## tetragonal Er$_{3}$Lu$_{3}$NO$_{14}$ (space group I4mm)
ML-r2SCAN meta-GGA results
shear elastic modulus: 55 GPa

## rhombohedral LiPd$_{2}$Be$_{15}$ (space group R$\bar{3}$m)
ML-r2SCAN meta-GGA results
formation energy from the elements: -0.19 eV per atom

## tetragonal Hf$_{4}$CdGa$_{10}$Al(110) slab (space group P4mm)
ML-r2SCAN+rVV10 results
surface energy: 1.57 J m-2

## rhombohedral CaCO$_{3}$ (10$\bar{1}$1)/cubic Mg$_{2}$Ge (110) junction
ML-r2SCAN+rVV10 with HSE06 band edges results
valence band step from Mg$_{2}$Ge to CaCO$_{3}$: -4.80 eV

## tetragonal MgGaInS$_{4}$ (space group P4/nbm)
ML-TASK results
estimated band-gap energy: 3.22 eV

## amorphous Ta$_{0.54}$Te$_{0.27}$Hf$_{0.19}$O$_{2.27}$
ML-r2SCAN+rVV10 results
remark: a learned potential made the glass
energy of formation: -2.67 eV per atom

## orthorhombic Cs$_{2}$Te$_{3}$ (space group Cmc2$_{1}$), antimony substitutional on tellurium
ML-r2SCAN+rVV10 with HSE06 band edges results
remark: further charges may be stable
(1+/0) level relative to the valence band maximum: 0.20 eV

## AgMg (110) coating on LiNbO$_{3}$ (11$\bar{2}$0) (lithium niobate structure)
ML-r2SCAN+rVV10 with HSE06 band edges results
n-type Schottky barrier: 0.55 eV